Surrogate-model predictions

Compound, Method, Remark, Work of separation (WoS) [J m-2]
Ti₆Ge₅(010) grown on NaCl(100), ML-estimated r2SCAN+rVV10, this method failed a lab check: work of separation, 0.5